Within ML-r2SCAN, the (100) surface of Ti5Si4 in P21/c is found to have a surface energy σ of 1.9 J/m².